Surrogate-model predictions for materials that may not exist

La4InTe3 (space group Pm-3m) / ML-PBEsol / electrical resistivity at 300 K 28.8 μΩ-cm
Ca6Bi7Rh3Pb7 (space group P1) / ML-r²SCAN / electrical resistivity at 300 K 141 μΩ-cm
ScHf3Al4Ge4 (space group P-6m2) / ML-r²SCAN / electrical resistivity at 300 K 26.1 μΩ-cm
VPd5Cu2 (space group C2/m) / ML-r²SCAN / electrical resistivity at 300 K 26.5 μΩ-cm
Y2V2Ge (space group C2/c) / ML-r²SCAN / electrical resistivity at 300 K 181 μΩ-cm
Li2YHg (space group Fm-3m) / ML-r²SCAN / electrical resistivity at 300 K 30.2 μΩ-cm
NiRh3Ga4 (space group Fmmm) / ML-r²SCAN / electrical resistivity at 300 K 14.8 μΩ-cm
HfIn2 (space group Cmmm) / ML-PBEsol / electrical resistivity at 300 K 20.2 μΩ-cm
CaIr2Si2 (space group Imm2) / ML-PBEsol + spin-orbit coupling / electrical resistivity at 300 K 21.5 μΩ-cm
Y3Ga6Co2Ni (space group Cmcm) / ML-r²SCAN / electrical resistivity at 300 K 48 μΩ-cm
HfZr7Be4B4N4 (space group P4/mmm) / ML-r²SCAN / electrical resistivity at 300 K 23.5 μΩ-cm
Sr3VCuRe3N7 (space group P63/m) / ML-r²SCAN / electrical resistivity at 300 K 98 μΩ-cm